Estimated by a model fitted to DFT

estimated r2SCAN+rVV10 predicts that cubic TiPtGe(100) on top of tetragonal AlInAs2(100) [zincblende (110)] has a work of separation per unit area of 1.71 J/m².
estimated r2SCAN+rVV10 predicts that C2/m Hf2Te(100) on Pm-3n Nb3Sn(111) has a work of separation per unit area of 2.31 J/m².
estimated r2SCAN+rVV10 predicts that tetragonal Hf2Ge(112) on top of rhombohedral LaAlO3(0001) (remark: this method failed a lab check: work of separation) has a work of separation per unit area of 2.27 J/m².
estimated r2SCAN+rVV10 predicts that tetragonal TiSb2(110) on top of orthorhombic YScO3(110) (remark: this method failed a lab check: work of separation) has a work of separation per unit area of 1.67 J/m².
estimated r2SCAN+rVV10 gives cubic VH2(111) on top of cubic Na2O(110) (remark: this method failed a lab check: work of separation) a work of separation per unit area of 0.99 J/m².
estimated r2SCAN+rVV10 predicts that tetragonal Sn(110) on top of cubic Ti3AlN(110) has a work of separation per unit area of 3.48 J/m².
estimated r2SCAN+rVV10 gives hexagonal Hf5Ge3(10-11) on top of cubic TlBr(110) (remark: this method failed a lab check: work of separation) a work of separation per unit area of 1.2 J/m².
estimated r2SCAN+rVV10 gives tetragonal NbTe4(100) on top of orthorhombic RuAl2(111) (remark: this method failed a lab check: work of separation) a work of separation per unit area of 1.18 J/m².
estimated r2SCAN+rVV10 predicts that cubic ScRh3(100) on top of tetragonal MgGeAs2(001) (remark: this method failed a lab check: work of separation) has a work of separation per unit area of 3.28 J/m².
estimated r2SCAN+rVV10 gives cubic DyH2(110) on top of trigonal GeO2(10-11) (remark: this method failed a lab check: work of separation) a work of separation per unit area of 2.55 J/m².
estimated r2SCAN+rVV10 gives Ta(110) on SiC(11−20) (4H structure) (remark: this method failed its lab check) an interface separation energy of 4.25 J/m².
estimated r2SCAN+rVV10 predicts that Pnnm PtGe2(010) on Fddd TiGe2(111) has a work of separation per unit area of 1.69 J/m².
estimated r2SCAN+rVV10 predicts that Pm-3m TmIn3(110) on Pm-3m TbZn(100) has a work of separation per unit area of 2.41 J/m².
estimated r2SCAN+rVV10 gives monoclinic ZrTe3(001) on top of tetragonal Zr3Te(100) a work of separation per unit area of 2.12 J/m².
estimated r2SCAN+rVV10 gives hexagonal La(0001) on top of trigonal Sc2C(0001) a work of separation per unit area of 1.95 J/m².
estimated r2SCAN+rVV10 predicts that the Ca(111)–α-cristobalite-type SiO2(001) interface (remark: this method failed a lab check: a work of adhesion's change between two substrates) has an interface separation energy of 2.82 J/m².